Values estimated by a neural network for known or invented materials (not simulated directly):

compound; theory; remark; result
Al0.6875Ga0.3125As0.5625P0.4375/GaAs0.3125P0.6875 on a (001) AlAs0.625P0.375 substrate; ML-HSE06 with spin–orbit coupling; this method failed a lab check; electron barrier from the first layer into the second 0.18 eV
orthorhombic Cu2ZnSiS4(110) grown on cubic BaSnO3(100); ML-r²SCAN+rVV10 with HSE06 band edges; -; valence offset (film less substrate) 1.74 eV
Al0.3125Ga0.6875As/Hg0.125Zn0.375Mg0.5Se on InP(001); ML-HSE06 with spin–orbit coupling; this method failed a lab check; electron barrier from the first layer into the second -0.04 eV
Zn0.5Cd0.5Se/Zn0.625Cd0.375S0.5Te0.5 on ZnTe(001); ML-HSE06 with spin–orbit coupling; this method failed a lab check; hole barrier from the first layer into the second -0.34 eV